{"formula": "Pr2Al3Ni2B", "sg": "R-3m", "xc": "ML-r2SCAN meta-GGA", "E_form [eV atom⁻¹]": -0.49}
{"formula": "Ca3Sn12Ru3C2", "sg": "P4/nmm", "xc": "ML-r2SCAN meta-GGA", "E_form [eV atom⁻¹]": -0.21}
{"formula": "LaMgBe", "sg": "Cmcm", "xc": "ML-r2SCAN meta-GGA", "E_form [eV atom⁻¹]": -0.04}
{"formula": "Sr5Ca2LaCu3Si6", "sg": "Cm", "xc": "ML-r2SCAN meta-GGA", "E_form [eV atom⁻¹]": -0.48}
{"formula": "Ni3In2Te2", "sg": "R-3m", "xc": "ML-r2SCAN meta-GGA", "E_form [eV atom⁻¹]": -0.23}
{"formula": "K2TaNb3O11", "sg": "P1", "xc": "ML-r2SCAN meta-GGA", "E_form [eV atom⁻¹]": -2.87}
{"formula": "Al5Sn", "sg": "C2/m", "xc": "ML-r2SCAN meta-GGA", "E_form [eV atom⁻¹]": 0.13}
{"formula": "LiTa4C14S8", "sg": "P3m1", "xc": "ML-r2SCAN+rVV10", "E_form [eV atom⁻¹]": -0.54}
{"formula": "Ba2SmMg3NbN6", "sg": "C2/c", "xc": "ML-r2SCAN meta-GGA", "E_form [eV atom⁻¹]": -1.16}
{"formula": "PdAlF5", "sg": "C2/c", "xc": "ML-r2SCAN+U", "E_form [eV atom⁻¹]": -2.78}
{"formula": "Li2Sr2ZrS5", "sg": "C2/m", "xc": "ML-r2SCANh", "E_form [eV atom⁻¹]": -2.03}
{"formula": "BiGaS", "sg": "I4cm", "xc": "ML-optB88-vdW", "E_form [eV atom⁻¹]": -0.34}
{"formula": "Ta3Zn7Ga15Sn7N34", "sg": "P-1", "xc": "ML-HSE06 hybrid DFT", "E_form [eV atom⁻¹]": -0.32}
{"formula": "Ca2Mn2Ga4WO15", "sg": "P-1", "xc": "ML-HSE06 hybrid DFT", "E_form [eV atom⁻¹]": -2.15}
{"formula": "SrMg3O4", "sg": "R-3c", "xc": "ML-PBE0", "E_form [eV atom⁻¹]": -2.62}
{"formula": "KNa3Li2AlAs3", "sg": "P-1", "xc": "ML-r2SCAN meta-GGA", "E_form [eV atom⁻¹]": -0.71}
{"formula": "Rb2TlOsCl6", "sg": "P21/c", "xc": "ML-r2SCAN+U", "E_form [eV atom⁻¹]": -1.39}
{"formula": "C6H6N4O3Pb", "sg": "P-1", "xc": "ML-r2SCAN+rVV10", "E_form [eV atom⁻¹]": -0.30}
{"formula": "Hf4ZnCu", "sg": "P-3", "xc": "ML-r2SCAN meta-GGA", "E_form [eV atom⁻¹]": -0.09}
{"formula": "LiB13C2", "sg": "Imma", "xc": "ML-r2SCAN meta-GGA", "E_form [eV atom⁻¹]": -0.22}
{"formula": "CaYP7Pd12", "sg": "P-1", "xc": "ML-r2SCAN meta-GGA", "E_form [eV atom⁻¹]": -0.72}
{"formula": "Ti3MoCo2", "sg": "P4/mmm", "xc": "ML-r2SCAN meta-GGA", "E_form [eV atom⁻¹]": -0.24}
{"formula": "Co3Ni4Ir2", "sg": "Cm", "xc": "ML-r2SCAN meta-GGA", "E_form [eV atom⁻¹]": 0.03}
{"formula": "ZnMn(PO4)2", "sg": "C2/m", "xc": "ML-r2SCAN+U", "E_form [eV atom⁻¹]": -2.20}